Neural-network predictions for possibly hypothetical materials (not calculations).

Calculations on a PtTe contact to ML GeSe with ML-r2SCAN+rVV10 with HSE06 band edges (remark: this method failed a lab check) yield an electron Schottky barrier of 1.42 eV. With ML-r2SCAN+rVV10 with HSE06 band edges, we obtain for an As(0001) contact to ML PtTe2 (remark: this method failed a lab check) an electron Schottky barrier of 0.44 eV. With ML-r2SCAN+rVV10 with HSE06 band edges, we obtain for monolayer MoSe2 on Ni(111) (remark: this method failed a lab check) an electron Schottky barrier of 0.82 eV. With ML-r2SCAN+rVV10 with HSE06 band edges, we obtain for an Ag(111) contact to ML WSSe (S side down) (remark: this method failed a lab check) an electron Schottky barrier of 0.33 eV. With ML-r2SCAN+rVV10 with HSE06 band edges, we obtain for a NiSi2(111) contact to ML GaTe (remark: this method failed a lab check) an electron Schottky barrier of 0.91 eV. With ML-r2SCAN+rVV10 with HSE06 band edges, we obtain for monolayer MoSi2N4 on Sn(100) (remark: this method failed a lab check) an electron Schottky barrier of 0.44 eV. With ML-r2SCAN+rVV10 with HSE06 band edges, we obtain for monolayer Bi2Te3 on Td-WTe2 (remark: this method failed a lab check) an electron Schottky barrier of -0.25 eV. With ML-r2SCAN+rVV10 with HSE06 band edges, we obtain for a PtTe2 contact to ML ZrS3 (remark: this method failed a lab check) an electron Schottky barrier of 0.13 eV. Calculations on a Cu3Au(111) contact to ML BiOBr with ML-r2SCAN+rVV10 with HSE06 band edges (remark: this method failed a lab check) yield an electron Schottky barrier of -0.33 eV. Calculations on a Sb(0001) contact to ML Sb2Te3 with ML-r2SCAN+rVV10 with HSE06 band edges (remark: this method failed a lab check) yield an electron Schottky barrier of -0.22 eV. With ML-r2SCAN+rVV10 with HSE06 band edges, we obtain for a Ta(111) contact to ML ZrS2 (remark: this method failed a lab check) an electron Schottky barrier of 0.61 eV. With ML-r2SCAN+rVV10 with HSE06 band edges, we obtain for a Pt(100) contact to ML ZrS3 (remark: this method failed a lab check) an electron Schottky barrier of 0.35 eV. With ML-r2SCAN+rVV10 with HSE06 band edges, we obtain for a Pb(111) contact to ML Bi2Te3 (remark: this method failed a lab check) an electron Schottky barrier of -0.76 eV. Calculations on a W(110) contact to ML SnSe with ML-r2SCAN+rVV10 with HSE06 band edges (remark: this method failed a lab check) yield an electron Schottky barrier of 0.74 eV. With ML-r2SCAN+rVV10 with HSE06 band edges, we obtain for monolayer HfS2 on CuZn(110) (remark: this method failed a lab check) an electron Schottky barrier of 0.28 eV. Calculations on monolayer antimonene on Ga(010) with ML-r2SCAN+rVV10 with HSE06 band edges (remark: this method failed a lab check) yield an electron Schottky barrier of 0.78 eV. Calculations on an Al(110) contact to ML WSSe (Se side down) with ML-r2SCAN+rVV10 with HSE06 band edges (remark: this method failed a lab check) yield an electron Schottky barrier of 0.69 eV. Calculations on a Bi(0001) contact to ML GaTe with ML-r2SCAN+rVV10 with HSE06 band edges (remark: this method failed a lab check) yield an electron Schottky barrier of 0.44 eV. Calculations on monolayer GaSe on Ti3C2Cl2 with ML-r2SCAN+rVV10 with HSE06 band edges (remark: this method failed a lab check) yield an electron Schottky barrier of 1.24 eV. With ML-r2SCAN+rVV10 with HSE06 band edges, we obtain for a Hf(10-10) contact to ML BiOI (remark: this method failed a lab check) an electron Schottky barrier of -0.70 eV. Calculations on a graphite contact to ML MoS2 with ML-r2SCAN+rVV10 with HSE06 band edges (remark: this method failed a lab check) yield an electron Schottky barrier of 0.37 eV. Calculations on monolayer SnO on Cu(111) with ML-r2SCAN+rVV10 with HSE06 band edges (remark: this method failed a lab check) yield an electron Schottky barrier of 1.47 eV. With ML-r2SCAN+rVV10 with HSE06 band edges, we obtain for monolayer α-In2Se3 (octahedral In down) on Rh(100) (remark: this method failed a lab check) an electron Schottky barrier of -0.05 eV. With ML-r2SCAN+rVV10 with HSE06 band edges, we obtain for a Fe(110) contact to ML MoSe2 (remark: this method failed a lab check) an electron Schottky barrier of 0.79 eV. Calculations on a PdTe2 contact to ML α-In2Se3 (tetrahedral In down) with ML-r2SCAN+rVV10 with HSE06 band edges (remark: this method failed a lab check) yield an electron Schottky barrier of 0.70 eV. Calculations on a Zn(10-10) contact to ML PtS2 with ML-r2SCAN+rVV10 with HSE06 band edges (remark: this method failed a lab check) yield an electron Schottky barrier of 0.78 eV. Calculations on a HfTe2 contact to ML WSSe (S side down) with ML-r2SCAN+rVV10 with HSE06 band edges (remark: this method failed a lab check) yield an electron Schottky barrier of 0.84 eV. Calculations on a Re(10-10) contact to ML SnS2 with ML-r2SCAN+rVV10 with HSE06 band edges (remark: this method failed a lab check) yield an electron Schottky barrier of 0.87 eV. Calculations on a Pt(110) contact to ML WSi2N4 with ML-r2SCAN+rVV10 with HSE06 band edges (remark: this method failed a lab check) yield an electron Schottky barrier of 1.07 eV. Calculations on an Ir(110) contact to ML GeS with ML-r2SCAN+rVV10 with HSE06 band edges (remark: this method failed a lab check) yield an electron Schottky barrier of 0.91 eV. Calculations on a NiTe2 contact to ML SnS2 with ML-r2SCAN+rVV10 with HSE06 band edges (remark: this method failed a lab check) yield an electron Schottky barrier of 0.25 eV. With ML-r2SCAN+rVV10 with HSE06 band edges, we obtain for a VN(100) contact to ML MoSi2N4 (remark: this method failed a lab check) an electron Schottky barrier of 0.17 eV.